Estimates for ideal, clean interfaces

formula, theory, remark, result
Pmmn Cu3Sn(021) on Pnma Cr3C2(100), estimated r²SCAN+rVV10, -, separation work 3.1 J m⁻²
β-W (100) with a cubic LaNi2 (110) overlayer, estimated r²SCAN+rVV10, -, separation work 3.9 J m⁻²
Pm-3m LaZn(110) on C2/m Pt3Si(110), estimated r²SCAN+rVV10, -, separation work 3.4 J m⁻²
antiperovskite Ti3InN (111) with an α-Pa (101) overlayer, estimated r²SCAN+rVV10, -, separation work 3.5 J m⁻²
kesterite CZTS (100) with a tetragonal CuMnAs (001) overlayer, estimated r²SCAN+rVV10, this method failed a lab check: work of separation, separation work 1.9 J m⁻²
kagome CoSn (0001) with a trigonal titanium diselenide (0001) overlayer, estimated r²SCAN+rVV10, -, separation work 1.3 J m⁻²
Mo-terminated A15-structured trimolybdenum silicide (001) with a tungsten (110) overlayer, estimated r²SCAN+rVV10, "this method has passed no lab check, and failed one on pairs that react", ideal work of separation (W_sep) 4.5 J m⁻²
cementite-type Cr3C (010) with a tetragonal molybdenum disilicide (101) overlayer, estimated r²SCAN+rVV10, -, separation work 5.4 J m⁻²
Cmcm NbB(010) on P63/mmc Hf(10-11), estimated r²SCAN+rVV10, -, separation work 4.6 J m⁻²
columbite calcium metaniobate (100) with a cubic LaZn (110) overlayer, estimated r²SCAN+rVV10, this method failed a lab check: work of separation, separation work 1.5 J m⁻²
hexagonal sodium antimonide (0001) with a titanium disilicide (001) [Fddd] overlayer, estimated r²SCAN+rVV10, this method failed a lab check: work of separation, separation work 0.6 J m⁻²
orthorhombic nickel germanide (011) with a hexagonal Ti3Se4 (10-10) overlayer, estimated r²SCAN+rVV10, -, separation work 1.4 J m⁻²